These calculated values have been blurred a little, so none is exact.

The approximate hybrid DFT (HSE06) data give the top of the highest hop in which the guest moves for Va_Be-mediated Mg_Be diffusion in BeO (P63mc, wurtzite, 2- charge state) as about 0.6 eV.
The approximate DFT (r2SCAN) top of the highest hop in which the guest moves for Va_Nb-mediated Mo_Nb diffusion in Nb (Im-3m, bcc) is 1.49 eV.
Checked the approximate DFT (r2SCAN) top of the highest hop in which the guest moves for Va_Ni-mediated Zn_Ni diffusion in Ni (Fm-3m, fcc) and got about 1.54 eV.
Based on approximate DFT (r2SCAN), the top of the highest hop in which the guest moves for Co migration by the vacancy mechanism in Ti (P63/mmc, hcp, on Ti's site, paired with a vacancy of Ti) (remark: The search reached its limit of time before it had tried every likely hop, so a lower path is likelier than usual) is estimated at 1.13 eV.
The approximate DFT (r2SCAN) prediction for the top of the highest hop in which the guest moves of Va_Ti-mediated Re_Ti diffusion in TiSi2 (Fddd, C54) (remark: In r2SCAN the search met a form with two or more host atoms on other elements' sites, 1.6 eV under the path's top) is about 5.64 eV.
The top of the highest hop in which the guest moves for W migration by the vacancy mechanism in HfO2 (Pca21, polar orthorhombic, on Hf's site, paired with a vacancy of Hf, charge -2), according to approximate hybrid DFT (HSE06), is 3.23 eV.
Approximate hybrid DFT (HSE06) predicts the top of the highest hop in which the guest moves for Va_N-mediated P_N diffusion in BN (P63/mmc, hexagonal, 1+ charge state) to be about 5.24 eV.
With approximate hybrid DFT (HSE06), the top of the highest hop in which the guest moves for N migration by the vacancy mechanism in Al2O3 (R-3c, corundum, on O's site, paired with a vacancy of O, charge -1) (remark: At the highest saddle the closed shell isn't the lowest electronic state) is 4.9 eV.
